Machine-learning estimates, not calculations

[ML-predicted r2SCAN+rVV10] V2C(010) [Pbcn] on a V(110) [Im-3m] substrate: ideal work of separation = 5.24 J m⁻²
[ML-predicted r2SCAN+rVV10] PdSi(101) [Pnma] on an Al(100) [Fm-3m] substrate: ideal work of separation = 2.41 J m⁻²
[ML-predicted r2SCAN+rVV10] Mo(100) [Im-3m] on a CoSn(10-10) [P6/mmm] substrate: ideal work of separation = 3.92 J m⁻²
[ML-predicted r2SCAN+rVV10] Pd(001) deposited on LiCl(110) (rock salt structure) (remark: this method failed a lab check: a work of adhesion's change between two substrates): ideal work of separation = 0.76 J m⁻²
[ML-predicted r2SCAN+rVV10] P6/mmm YCu5(10-10) on Pmn21 Cu2HgSiSe4(010) (remark: this method failed a lab check: work of separation): ideal work of separation = 1.78 J m⁻²
[ML-predicted r2SCAN+rVV10] P63/mmc Ti(10-11) on Fm-3m LiF(100) (remark: this method failed a lab check: work of separation): ideal work of separation = 0.74 J m⁻²
[ML-predicted r2SCAN+rVV10] ZnO(11-20) [P63mc] on a GaN(110) [F-43m] substrate: ideal work of separation = 2.01 J m⁻²
[ML-predicted r2SCAN+rVV10] P4/mmm TiAl(101) on P4/nmm Ta2Se(001): ideal work of separation = 1.19 J m⁻²
[ML-predicted r2SCAN+rVV10] V(110) deposited on BN(110) (zinc blende structure) (remark: this method failed its lab check): ideal work of separation = 3.52 J m⁻²
[ML-predicted r2SCAN+rVV10] Fe3Al2Si4(001) [Cmcm] on a RbSmS2(0001) [R-3m] substrate (remark: this method failed a lab check: work of separation): ideal work of separation = 0.35 J m⁻²
[ML-predicted r2SCAN+rVV10] VIr3(111) [Pm-3m] on a Re(10-10) [P63/mmc] substrate: ideal work of separation = 6.22 J m⁻²
[ML-predicted r2SCAN+rVV10] I-4 Ni3P(110) on P-3m1 SrMg2As2(0001) (remark: this method failed a lab check: work of separation): ideal work of separation = 1.32 J m⁻²
[ML-predicted r2SCAN+rVV10] C2/m TiO(001) on P-3m1 NiTe2(0001): ideal work of separation = 1.6 J m⁻²
[ML-predicted r2SCAN+rVV10] RhSi(100) [P213] on a Mg2NF(001) [I41/amd] substrate (remark: this method failed a lab check: work of separation): ideal work of separation = 1.23 J m⁻²
[ML-predicted r2SCAN+rVV10] SrPd2(100) [Fd-3m] on a Co2Al9(001) [P21/c] substrate: ideal work of separation = 3.07 J m⁻²
[ML-predicted r2SCAN+rVV10] Ca(111) on Si-ended CoSi(111) (FeSi structure) (remark: this method has passed no lab check, and failed one on pairs that react): ideal work of separation = 2.61 J m⁻²
[ML-predicted r2SCAN+rVV10] Be(0001) deposited on Pb-terminated PbTiO3(100) (tetragonal perovskite structure) (remark: this method failed a lab check: a work of adhesion's change between two substrates): ideal work of separation = 0.59 J m⁻²
[ML-predicted r2SCAN+rVV10] TiSi2(001) [Fddd] on a CaCN2(01-12) [R-3m] substrate (remark: this method failed a lab check: work of separation): ideal work of separation = 0.83 J m⁻²
[ML-predicted r2SCAN+rVV10] R-3c CaCO3(0001) on R-3c GaF3(0001): ideal work of separation = 1.1 J m⁻²
[ML-predicted r2SCAN+rVV10] BaHCl(001) [P4/nmm] on a BeO(10-10) [P63mc] substrate: ideal work of separation = 0.81 J m⁻²
[ML-predicted r2SCAN+rVV10] RhTe(10-10) [P63/mmc] on a MgAl2Se4(0001) [R-3m] substrate (remark: this method failed a lab check: work of separation): ideal work of separation = 0.22 J m⁻²
[ML-predicted r2SCAN+rVV10] ScPt3(111) [Pm-3m] on a Mo5Si3(101) [I4/mcm] substrate: ideal work of separation = 4.11 J m⁻²
[ML-predicted r2SCAN+rVV10] HfW2(110) [Fd-3m] on a Ti2GaC(10-10) [P63/mmc] substrate: ideal work of separation = 3.81 J m⁻²
[ML-predicted r2SCAN+rVV10] Al(100) [Fm-3m] on a HfSi2(001) [Cmcm] substrate: ideal work of separation = 2.35 J m⁻²